ML estimates for possibly hypothetical materials (not calculations)

an ML model of a dielectric-dependent hybrid + SOC gives a β-Al0.5In0.25Ga1.25O3/β-(AlxGa1−x)2O3 (x = 0.75) heterostructure on a (001) β-Al1.25Ga0.75O3 substrate (remark: this method failed a lab check) a hole barrier from the first layer into the second of 0.42 eV. ML-r²SCAN with hybrid band edges gives a film of amorphous Nb0.7Ge0.3O2.35 on 1L WS2 (remark: a learned potential made the glass; this method failed a lab check) an electron barrier of 0.18 eV.